Machine-learning estimates, not calculations

compound	functional	remark	work of separation W$_{sep}$ [J/m²]
Pb(111)/BaO-terminated BaZrO$_{3}$(001) interface	surrogate r2SCAN+rVV10	this method failed a lab check: a work of adhesion's change between two substrates	0.6
R-3m KErTe2(0001) on Pnma SrCaSn(001)	surrogate r2SCAN+rVV10	-	0.6
cubic Li$_{2}$S(110) on top of cubic K$_{2}$O(111)	surrogate r2SCAN+rVV10	-	0.3
orthorhombic HfSi(001) on top of tetragonal Nb$_{5}$Se$_{4}$(110)	surrogate r2SCAN+rVV10	-	1.5
orthorhombic TiGe$_{2}$(111) on top of tetragonal BaNb$_{4}$O$_{6}$(100)	surrogate r2SCAN+rVV10	-	2.3
orthorhombic Ag$_{2}$SO$_{4}$(011) on top of orthorhombic Sb$_{2}$Se$_{3}$(100)	surrogate r2SCAN+rVV10	-	0.5
WC-type ZrTe(11-20) on top of monoclinic CuAl(10-1)	surrogate r2SCAN+rVV10	-	1.8
hexagonal VB$_{2}$(10-12) on top of cubic PbTe(111)	surrogate r2SCAN+rVV10	this method failed a lab check: work of separation	1.7
fcc Pd(110) on top of orthorhombic NiSi(001)	surrogate r2SCAN+rVV10	-	4.5
L12 ScRh$_{3}$(110) on top of C15 NdPt$_{2}$(110)	surrogate r2SCAN+rVV10	-	4.2
Fm-3m Au(100) on Fd-3m Pd13Te3(100)	surrogate r2SCAN+rVV10	-	2.5
orthorhombic ZrPtGe(101) on top of α-BaCu$_{2}$S$_{2}$(100)	surrogate r2SCAN+rVV10	this method failed a lab check: work of separation	2.5